Estimates for ideal, clean interfaces

Formula; Method; Remark; Interfacial work of separation [J m-2]
tetragonal MnIr(101) on a hexagonal Ti(10-10) substrate; ML-predicted r2SCAN+rVV10; -; 4.67
cubic ScSe(100) on a hexagonal VB2(10-12) substrate; ML-predicted r2SCAN+rVV10; -; 2.21
Im-3m Cr(110) on Fd-3m Ge(110); ML-predicted r2SCAN+rVV10; this method failed a lab check: work of separation; 3.1
α-Ga(111) on a MAX-phase Zr2InN(0001) substrate; ML-predicted r2SCAN+rVV10; -; 3.51
cubic FeCo(110) on a tetragonal CaHI(001) substrate; ML-predicted r2SCAN+rVV10; this method failed a lab check: work of separation; 0.39
hexagonal Co(10-11) on a hexagonal Zr(0001) substrate; ML-predicted r2SCAN+rVV10; -; 4.48
fcc Au(111) on an orthorhombic SrCO3(001) substrate; ML-predicted r2SCAN+rVV10; this method failed a lab check: work of separation; 0.49
cubic SnF3(110) on a cubic HfPdSn(110) substrate; ML-predicted r2SCAN+rVV10; -; 2.22
P63/mmc V2AlC(10-10) on P2/c ZnWO4(110); ML-predicted r2SCAN+rVV10; this method failed a lab check: work of separation; 2.06
ThO2(110) (fluorite structure) with a Rh(001) overlayer; ML-predicted r2SCAN+rVV10; this method failed a lab check: a work of adhesion's change between two substrates; 1.62
orthorhombic Nb3B4(001) on a C15 NdPt2(110) substrate; ML-predicted r2SCAN+rVV10; -; 3.81
P4/mbm Hf3Si2(110) on Immm Sr2PdO3(001); ML-predicted r2SCAN+rVV10; this method failed a lab check: work of separation; 2.12
hexagonal Ti2GaC(0001) on a HfO2(010) (Pbca) substrate; ML-predicted r2SCAN+rVV10; this method failed a lab check: work of separation; 3.34
trigonal Ti3O(0001) on a C15 LuIr2(111) substrate; ML-predicted r2SCAN+rVV10; -; 6.2
Pnnm FeP2(001) on C2/c SnNb2O6(001); ML-predicted r2SCAN+rVV10; -; 1.38
tetragonal Si3Ge(210) [diamond structure (310)] on a tetragonal KInTe2(110) substrate; ML-predicted r2SCAN+rVV10; -; 1.15